Machine-learning estimates, not calculations

Q: What does ML-r2SCAN+rVV10 give for Fm-3m ZrC(100) on I4/mmm PbF4(001) (remark: this method failed a lab check: work of separation)?
A: The interface separation energy is 3.1 J m-2.

Task: estimate the ML-r2SCAN+rVV10 result for Im-3m W(110) on F-43m GaAs(111)A (remark: this method failed a lab check: work of separation).
Answer: interface separation energy 2.69 J m-2

Task: estimate the ML-r2SCAN+rVV10 result for hexagonal TaB$_2$(10-11)/rhombohedral CuGaO$_2$(01-12) (remark: this method failed a lab check: work of separation).
Answer: interface separation energy 1.18 J m-2

Task: estimate the ML-r2SCAN+rVV10 result for In(101) on top of W$_5$Si$_3$(101) (W5Si3 type) (remark: this method has passed no lab check, and failed one on pairs that react).
Answer: work of interfacial separation per unit area 2.28 J m-2

Task: estimate the ML-r2SCAN+rVV10 result for Cmcm YSi(010) on Pnma Pt3Ge2(001).
Answer: interface separation energy 2.3 J m-2

Q: What does ML-r2SCAN+rVV10 give for Re(0001) on top of Ta$_2$Si(101) (CuAl2 type) (remark: this method has passed no lab check, and failed one on pairs that react)?
A: The work of interfacial separation per unit area is 4.94 J m-2.

Q: What does ML-r2SCAN+rVV10 give for P-3m1 SrZn2As2(10-11) on P63mc GaN(10-10)?
A: The interface separation energy is 1.12 J m-2.

Task: estimate the ML-r2SCAN+rVV10 result for tetragonal PdHg(101)/orthorhombic ZnSiN$_2$(100) (remark: this method failed a lab check: work of separation).
Answer: interface separation energy 1.76 J m-2

Q: What does ML-r2SCAN+rVV10 give for cubic TiRu(100)/trigonal HfS$_2$(0001) (remark: this method failed a lab check: work of separation)?
A: The interface separation energy is 2.19 J m-2.

Task: estimate the ML-r2SCAN+rVV10 result for P-4m2 InGaP2(100) [zincblende (110)] on F-43m TiNiSn(100).
Answer: interface separation energy 1.77 J m-2

Task: estimate the ML-r2SCAN+rVV10 result for hexagonal Nb$_4$AlC$_3$(0001)/orthorhombic Pd$_3$Te$_2$(010).
Answer: interface separation energy 3.32 J m-2

Task: estimate the ML-r2SCAN+rVV10 result for orthorhombic SrCaSn(100)/tetragonal GdVO$_4$(110).
Answer: interface separation energy 1.07 J m-2

Task: estimate the ML-r2SCAN+rVV10 result for cubic MgPd(110)/cubic Si(110) (remark: this method failed a lab check: work of separation).
Answer: interface separation energy 2.63 J m-2

Task: estimate the ML-r2SCAN+rVV10 result for orthorhombic FeAl$_6$(111)/hexagonal NbSi$_2$(10-10).
Answer: interface separation energy 2.91 J m-2

Q: What does ML-r2SCAN+rVV10 give for cubic Ni$_3$Si(100)/orthorhombic InOF(011) (remark: this method failed a lab check: work of separation)?
A: The interface separation energy is 1.64 J m-2.

Q: What does ML-r2SCAN+rVV10 give for rhombohedral CuInO$_2$(11-20)/cubic VFeSb(100)?
A: The interface separation energy is 1.89 J m-2.

Q: What does ML-r2SCAN+rVV10 give for orthorhombic Cs$_2$P$_3$(100)/cubic Bi$_4$Si$_3$O$_{12}$(110)?
A: The interface separation energy is 0.73 J m-2.

Task: estimate the ML-r2SCAN+rVV10 result for cubic Ta$_3$Al$_2$C(100)/orthorhombic Ba$_2$ZnSb$_2$(010) (remark: this method failed a lab check: work of separation).
Answer: interface separation energy 1.76 J m-2

Task: estimate the ML-r2SCAN+rVV10 result for Pm-3m Ti3AlC(100) on I-42d CdGeAs2(100) (remark: this method failed a lab check: work of separation).
Answer: interface separation energy 3.03 J m-2

Task: estimate the ML-r2SCAN+rVV10 result for cubic TbMg(100)/cubic BaSnO$_3$(100) (remark: this method failed a lab check: work of separation).
Answer: interface separation energy 3.78 J m-2

Q: What does ML-r2SCAN+rVV10 give for I4/mmm NbGa3(001) on F-43m InAs(100) (remark: this method failed a lab check: work of separation)?
A: The interface separation energy is 2.13 J m-2.

Q: What does ML-r2SCAN+rVV10 give for hexagonal Mg(10-11)/cubic ZnGa$_2$O$_4$(111) (remark: this method failed a lab check: work of separation)?
A: The interface separation energy is 2.67 J m-2.

Task: estimate the ML-r2SCAN+rVV10 result for cubic PrPt$_2$(110)/orthorhombic TaB(001).
Answer: interface separation energy 3.81 J m-2

Q: What does ML-r2SCAN+rVV10 give for P-6m2 WC(10-10) on I41/amd ThCl4(001) (remark: this method failed a lab check: work of separation)?
A: The interface separation energy is 0.39 J m-2.

Q: What does ML-r2SCAN+rVV10 give for Im-3m Cr(110) on P-6m2 LiPd(10-10)?
A: The interface separation energy is 3.65 J m-2.

Q: What does ML-r2SCAN+rVV10 give for P63mc CdS(10-10) on P21/m Zn3Mo2O9(001)?
A: The interface separation energy is 0.67 J m-2.

Task: estimate the ML-r2SCAN+rVV10 result for hexagonal NiAs(10-11)/cubic LuPd(100).
Answer: interface separation energy 3.65 J m-2

Task: estimate the ML-r2SCAN+rVV10 result for tetragonal TaNi$_2$(001)/tetragonal ZrSiO$_4$(110) (remark: this method failed a lab check: work of separation).
Answer: interface separation energy 1.3 J m-2

Q: What does ML-r2SCAN+rVV10 give for Pbcn FeAl3Si2(001) on Pm-3m BaZrO3(110) (remark: this method failed a lab check: work of separation)?
A: The interface separation energy is 1.53 J m-2.

Q: What does ML-r2SCAN+rVV10 give for cubic Ag(111)/cubic LaH$_2$(111)?
A: The interface separation energy is 1.56 J m-2.

Task: estimate the ML-r2SCAN+rVV10 result for orthorhombic PbO(100)/rhombohedral LaAlO$_3$(10-11).
Answer: interface separation energy 0.58 J m-2

Q: What does ML-r2SCAN+rVV10 give for Pnma BaCl2(001) on R-3m RbDyO2(10-14)?
A: The interface separation energy is 0.64 J m-2.